Machine-learning estimates, not calculations

ML-predicted r2SCAN+rVV10 gives hexagonal LaCu2(10-11) deposited on hexagonal Hf(10-11) a work of separation of 2.89 J m-2.

ML-predicted r2SCAN+rVV10 predicts that P-3m1 ZrTe2(0001) on Fm-3m Pt(111) has a work of separation of 1.29 J m-2.